# Approximate values from a learned model (not first-principles results)

We ran ML-r2SCAN+rVV10 on glassy Ti11.4Hf9.1Ta8.5La3.6O67.5 (remark: a learned potential made the glass) and found that its per-atom formation energy is -3.4 eV/atom. When glassy Ta19.8Ti10.2O70 is calculated with ML-r2SCAN+rVV10 (remark: a learned potential made the glass), the per-atom formation energy is -3.1 eV/atom. When glassy tantalum-silicon-antimony-sulfur (22 at.% Ta, 5 at.% Si, 43 at.% Sb and 30 at.% S) is calculated with ML-r2SCAN+rVV10 (remark: a learned potential made the glass), the per-atom formation energy is -0.3 eV/atom. We ran ML-r2SCAN on non-crystalline iron-aluminum-boron (71 at.% Fe, 14 at.% Al and 15 at.% B) (remark: a learned potential made the glass) and found that its per-atom formation energy is 0.0 eV/atom. When glassy silicon-arsenic-selenium (27 at.% Si, 41 at.% As and 32 at.% Se) is calculated with ML-r2SCAN+rVV10 (remark: a learned potential made the glass), the per-atom formation energy is -0.1 eV/atom. We ran ML-r2SCAN+rVV10 on glassy Pb32.1Ba11.5Te4.3O52.2 (remark: a learned potential made the glass) and found that its per-atom formation energy is -1.6 eV/atom. When glassy Al26.4Y13.6O60 is calculated with ML-r2SCAN+rVV10 (remark: a learned potential made the glass), the per-atom formation energy is -3.5 eV/atom. We ran ML-r2SCAN+rVV10 on amorphous Si40Mg31Te29 (remark: a learned potential made the glass) and found that its per-atom formation energy is -0.3 eV/atom. We ran ML-r2SCAN+rVV10 on glassy Al29.2Mg8.6Ti3.3O58.9 (remark: a learned potential made the glass) and found that its per-atom formation energy is -3.2 eV/atom. We ran ML-r2SCAN+rVV10 on glassy phosphorus-tellurium-sulfur (44 at.% P, 47 at.% Te and 9 at.% S) (remark: a learned potential made the glass) and found that its per-atom formation energy is 0.1 eV/atom. When glassy B28.8Al11.2O60 is calculated with ML-r2SCAN+rVV10 (remark: a learned potential made the glass), the per-atom formation energy is -2.7 eV/atom. When glassy Te22.4Bi13.1O64.5 is calculated with ML-r2SCAN+rVV10 (remark: a learned potential made the glass), the per-atom formation energy is -1.2 eV/atom. We ran ML-r2SCAN+rVV10 on glassy Sr15.1B14.7Si11O59.2 (remark: a learned potential made the glass) and found that its per-atom formation energy is -3.0 eV/atom. When glassy Si16Zr15Hf2.3O66.7 is calculated with ML-r2SCAN+rVV10 (remark: a learned potential made the glass), the per-atom formation energy is -3.3 eV/atom. We ran ML-r2SCAN+rVV10 on glassy Hf23.7Zn6.5Sn3.2Ga2.5O64.1 (remark: a learned potential made the glass) and found that its per-atom formation energy is -3.1 eV/atom. We ran ML-r2SCAN+rVV10 on glassy antimony-tellurium-selenium (64 at.% Sb, 10 at.% Te and 26 at.% Se) (remark: a learned potential made the glass) and found that its per-atom formation energy is 0.0 eV/atom.